Formula  Space group  Case  Theory  Result
CrFe2Rh2Zr3  C2/m, #12  -  ML-r2SCAN meta-GGA  SOC-corrected formation energy -0.4 eV/atom
Ce4Ni3O10  P21/c  -  ML-r²SCAN+U  ρλ 118 ×10⁻¹⁶ Ω m²
AlFeLi2O4  C2/m, #12  -  ML-r²SCAN+U  ρ_calc 3.9 g/cc
Br4LiRb3  Pmmn, #59  -  ML-r2SCAN meta-GGA  r2SCAN-calculated gap in the absence of spin-orbit effects 4.8 eV
GeRuZn  Pmn21, #31  -  ML-r2SCAN meta-GGA  product of resistivity and electron mean free path along the least favourable axis 58 ×10⁻¹⁶ Ω m²
AgCrSTe4Ti  Cc, #9  -  ML-r2SCAN meta-GGA  magnetic transition temperature from mean-field theory (MFT) 165 K
AgGa3In4Sr2  Fmmm, #69  -  ML-r2SCAN meta-GGA  smallest eigenvalue of the unscreened plasma frequency tensor 3.2 eV
CoFeO4Ti  I4/m, #87  -  ML-r²SCAN+U  Young's modulus (Y) 149 GPa
Ir4Mg3Ra2Sn3  P6/mmm, #191  -  ML-r2SCAN meta-GGA  E_coh (SOC) 3.9 eV/atom
V2BrF3  C2/m  -  ML-r²SCAN+U+rVV10  hole mass parallel to the c-axis 17 m0
MnSi (manganese silicide)  P213, #198  -  ML-DFT (PBEsol)  Young's modulus (Y) 339 GPa
In3O2F5  Pnma  -  ML-r²SCAN with spin–orbit coupling  spin splitting of the conduction band 0 meV
Sr2Ni6As5  I4/mmm  -  ML-r2SCAN meta-GGA  700–1350 nm absorption cross section per volume of a sphere in water in the small-particle limit 7.2 μm²/μm³
As2CaP2Zn3  P-6m2, #187  -  ML-r2SCAN meta-GGA  elastic modulus c33 128 GPa
Ge2MnS14Y6  P3, #143  at 300 kelvin  ML-r2SCAN meta-GGA  percent of heat-carrying phonon scattering due to four-phonon processes 5.5
AuCs5S2  R-3m, #166  -  ML-r²SCAN+rVV10  predicted direct band gap with SOC 2.1 eV
LaO5PdRu  P21/c, #14  -  ML-r2SCAN meta-GGA  ferromagnetic stabilization energy relative to the lowest competing magnetic order -56 meV per magnetic atom
BaCs12I14  R-3, #148  -  ML-r2SCAN meta-GGA  average LO phonon energy 12 meV
Ge6Mg8MoRe3Si2  P2, #3  -  ML-DFT (PBEsol)  net magnetic moment μ 0.00 μB per atom
CoPtZr6  R-3m, #166  -  ML-r2SCAN meta-GGA  elastic modulus c12 87 GPa
BaHf2In2Sn4Sr  P312, #149  -  ML-r2SCAN meta-GGA  E_coh (SOC) 3.7 eV/atom
Cu4IrY5  P4/mmm, #123  -  ML-r2SCAN meta-GGA  N(E_F) 0.6 per eV per atom
As4BeCuSn2  I-42m, #121  -  ML-r2SCAN meta-GGA  isochoric specific heat capacity (298 K) 0.30 J g⁻¹ K⁻¹
F7K3Sn  Cm, #8  -  ML-r2SCAN meta-GGA  magnitude of the hydrostatic piezoelectric coefficient d_h 2.9 pC/N